Estimated by a model fitted to DFT

Within ML-estimated r2SCAN+rVV10, a film of Rh(001) on rutile-type SiO$_{2}$(100) (remark: this method failed a lab check: a work of adhesion's change between two substrates) is found to have a reversible work per unit area to separate the interface into two free surfaces of 0.51 J/m².
Within ML-estimated r2SCAN+rVV10, YSb(100) on KErTe$_{2}$(10$\bar{1}$1) (remark: this method failed a lab check: work of separation) is found to have a work per unit area to separate the interface into two free surfaces of 0.39 J/m².